Estimates from a network trained on simulations for known or invented materials:

According to ML-r2SCAN meta-GGA, Zr2In3Ag2 in P31m has a shear elastic modulus of 39.8 GPa.

According to ML-r2SCAN+rVV10 with HSE06 band edges, a sulfur-on-zinc antisite defect in Cd2ZnSe2S in Imm2 (growth conditions giving the lowest defect formation energy) (remark: further charges may be stable) has a formation energy (E_F = E_g/2) of 2.04 eV.

At the ML-r2SCAN+U level, Mg3LaCr2Ni2O12 in P1 shows a m_h of 5.2 m₀.

At the ML-r2SCAN meta-GGA level, the (010) surface of Zr3AuN in Cmcm shows a surface formation energy of 1.87 J m⁻².

According to ML-r2SCAN meta-GGA, Zr3Ta4 in I4/mmm has an incompressibility of 133 GPa.

At the ML-r2SCAN with HSE06's shift level, non-crystalline 46.7SrO·42.2SiO2·11.1Na2O (remark: a learned potential made the glass; this method failed a lab check) shows a predicted Tauc bandgap E_g of 5.32 eV.

According to ML-HSE06 hybrid DFT, YOAt in P4/nmm has a predicted energy band gap of 3.61 eV.

According to ML-r2SCAN meta-GGA, NbMoMn3P5 in P-6m2 has an incompressibility of 132 GPa.

According to ML-r2SCAN+rVV10 with HSE06 band edges, the LaCuOSe(101)/rhombohedral Ga2O3(0001) heterojunction has a VBM of LaCuOSe relative to Ga2O3 of 3.07 eV.

At the ML-r2SCAN meta-GGA level, Cu6Au5Bi in Immm shows an E_form of 0.03 eV per atom.

At the ML-r2SCAN+rVV10 level, copper dissolved at low concentration in C in P63/mmc shows a ΔH_sol (elemental solute reference) of 6.87 eV.

According to ML-r2SCAN with HSE06's shift, amorphous Ni39Zn37W24 oxide (remark: a learned potential made the glass; this method failed a lab check) has a predicted Tauc bandgap E_g of 3.91 eV.

According to ML-HSE06+SOC, the interface of InP with ZnSTe (Te fraction 0.6875), strained to InP (001) (remark: this method failed a lab check) has a CBM of ZnS0.3125Te0.6875 relative to InP of 0.64 eV.

According to ML-HSE06 on a learned potential's paths, silver vacancy hopping in Ag2CdSiPo4 in P4/mnc (ion charge: 1, path: the easiest) has a diffusion barrier of 0.49 eV.

According to ML-HSE06 hybrid DFT, GaTaO2 in Pmma has a predicted energy band gap of 0.00 eV.

At the ML-r2SCAN meta-GGA level, ZrCuY5 in Pnma shows a predicted energy band gap of 0.00 eV.

According to ML-HSE06 hybrid DFT, the SrCuHg2F8(101) surface in P-1 (from the bulk band edges) has an E_vac − E_VBM of 8.52 eV.

According to ML-r2SCAN+rVV10 with HSE06 band edges, Pm-3m SrZrO3(100) on P-31m BaSb2O6(11-20) has a VBM of SrZrO3 relative to BaSb2O6 of 1.30 eV.

At the ML-r2SCAN meta-GGA level, crystalline Zr3Ga on amorphous Al2O3 (remark: a learned potential made the glass; this method failed a lab check) shows a WF_eff of 3.68 eV.

According to ML-r2SCAN meta-GGA, NaGaC2O6 in C2/c has an electron effective mass m* of 0.90 m₀.

According to ML-HSE06+SOC, the interface of InAlSb (In fraction 0.0625) with Al0.125Ga0.875As0.1875Sb0.8125, strained to InAs (001) (remark: this method failed a lab check) has a CBM of Al0.125Ga0.875As0.1875Sb0.8125 relative to In0.0625Al0.9375Sb of -0.51 eV.

At the ML-r2SCAN+rVV10 level, ZnP2O6·6H2O in P-1 (remark: without LO-TO splitting) shows a highest Γ-point phonon frequency of 3675 cm-1.

At the ML-r2SCAN meta-GGA level, the (110) surface of KPd3Sn2 in Imma shows an electron work function of 3.18 eV.

According to ML-r2SCAN meta-GGA, KAl2TlMo2W2O16 in P-1 has a direction-averaged phonon thermal conductivity of the isotopically pure crystal at 300 K from the Boltzmann transport equation with r2SCAN of 1.11 W/m-K.

At the ML-r2SCAN+U level, Mg7Fe22O40 in Cm shows an incompressibility of 174 GPa.

At the ML-r2SCAN+rVV10 level, non-crystalline Ta0.37Hf0.35Si0.28O1.355N0.553 (remark: a learned potential made the glass) shows a density of 7.49 g cm⁻³.

According to ML-r2SCAN meta-GGA, PbAl2O4 in P21 (temperature: 300) has a direction-averaged phonon thermal conductivity of the isotopically pure crystal at 300 K from the Boltzmann transport equation with r2SCAN of 2.02 W/m-K.

According to ML-GW (G₀W₀@r2SCAN), Se18S2F10 in P-1 has a predicted energy band gap of 2.45 eV.

At the ML-r2SCAN meta-GGA level, the Ti2Mn5AlB2(101) surface in P4/mbm shows a surface formation energy of 2.33 J m⁻².

At the ML-r2SCAN meta-GGA level, CaMg3Nb8O24 in C2 shows an incompressibility of 143 GPa.

According to ML-HSE06 hybrid DFT, Zn2FeCr3Se8 in P21 has an ε_inf of 9.4.

At the ML-r2SCAN+D3 level, non-crystalline Ga22Ge28Te18Se32 (remark: a learned potential made the glass) shows a predicted bandgap energy with band tails omitted of 1.43 eV.